Surrogate-model predictions for possibly hypothetical materials.

- amorphous 84ZrO$_{2}$·16ZnO: ML-r2SCAN+rVV10 (remark: a learned potential made the glass) tensile modulus 135 GPa
- amorphous 69HfO$_{2}$·31MgO: ML-r2SCAN+rVV10 (remark: a learned potential made the glass) tensile modulus 146 GPa
- a-Si$_{0.7}$Al$_{0.23}$Ba$_{0.07}$O$_{0.691}$N$_{0.749}$: ML-r2SCAN+rVV10 (remark: a learned potential made the glass) tensile modulus 149 GPa
- amorphous 90.7GeO$_{2}$·9.3In$_{2}$O$_{3}$: ML-r2SCAN+rVV10 (remark: a learned potential made the glass) tensile modulus 55 GPa
- a-Ge$_{23}$Te$_{21}$Se$_{56}$: ML-r2SCAN+rVV10 (remark: a learned potential made the glass) tensile modulus 15.1 GPa
- amorphous Zn51La37Y12 oxynitride with 15% N: ML-r2SCAN+rVV10 (remark: a learned potential made the glass) tensile modulus 82 GPa
- Nb$_{88}$Ta$_{5}$Al$_{5}$P$_{2}$ metallic glass: ML-r2SCAN (remark: a learned potential made the glass; the modulus is about 15% above a fully relaxed glass's) tensile modulus 110 GPa
- amorphous Hf64Ni31Zr5 oxide: ML-r2SCAN+rVV10 (remark: a learned potential made the glass) tensile modulus 141 GPa
- amorphous 63.3SiO$_{2}$·34.7MgO·2B$_{2}$O$_{3}$: ML-r2SCAN+rVV10 (remark: a learned potential made the glass) tensile modulus 80 GPa
- a-Si$_{0.81}$Ta$_{0.19}$O$_{0.798}$N$_{0.865}$: ML-r2SCAN+rVV10 (remark: a learned potential made the glass) tensile modulus 151 GPa
- amorphous 79.5HfO$_{2}$·12.7Nb$_{2}$O$_{5}$·7.8B$_{2}$O$_{3}$: ML-r2SCAN+rVV10 (remark: a learned potential made the glass) tensile modulus 121 GPa
- amorphous P71Sn15Ga14 oxide: ML-r2SCAN+rVV10 (remark: a learned potential made the glass) tensile modulus 59 GPa
- amorphous Co43Fe35P22: ML-r2SCAN (remark: a learned potential made the glass; the modulus is about 15% above a fully relaxed glass's) tensile modulus 161 GPa
- amorphous 74.9ZnO·11.7In$_{2}$O$_{3}$·13.4SnO$_{2}$: ML-r2SCAN+rVV10 (remark: a learned potential made the glass) tensile modulus 103 GPa
- a-Ge$_{23}$Sb$_{43}$Se$_{34}$: ML-r2SCAN+rVV10 (remark: a learned potential made the glass) tensile modulus 29.6 GPa
- amorphous Zr6Ge7Nb58As29: ML-r2SCAN+rVV10 (remark: a learned potential made the glass) tensile modulus 141 GPa